Formula & Symmetry & Functional & Remark & Highest zone-center phonon frequency [cm⁻¹] \\
\hline
CaGeO$_{12}$S$_{3}$ & R3c & ML-r2SCAN & without LO-TO splitting & 1364 \\
Be2SnSiAs4 & I-4 & ML-r2SCANh & without LO-TO splitting & 554 \\
BaN$_{4}$Si$_{2}$Zn & Pbca & ML-r2SCAN & without LO-TO splitting & 995 \\
BiEuLi$_{5}$S$_{10}$Ta$_{2}$ & P$\bar{6}$ & ML-HSEsol & without LO-TO splitting & 462 \\
Li4FeNb3O12 & R3 & ML-r2SCAN & without LO-TO splitting & 847 \\
Cu$_{3}$Na$_{5}$Sc$_{4}$Te$_{12}$ & C2/m & ML-r2SCAN+U & without LO-TO splitting & 243 \\
Cl$_{9}$GaW$_{2}$ & P4$_{2}$/mnm & ML-r2SCAN+U+rVV10 & without LO-TO splitting & 366 \\
CoAlF6 & R-3 & ML-r2SCAN+U & without LO-TO splitting & 667 \\
CsGa2H3P2O10 & R3m & ML-r2SCAN & without LO-TO splitting & 3233 \\
Al$_{2}$GaPdSc$_{4}$ & R$\bar{3}$m & ML-r2SCAN & without LO-TO splitting & 289 \\
LaNbO$_{6}$Sr$_{2}$ & R3 & ML-r2SCAN & without LO-TO splitting & 740 \\
Li$_{2}$MnSe$_{2}$SnTe$_{2}$ & Fmm2 & ML-r2SCAN+rVV10 & without LO-TO splitting & 324 \\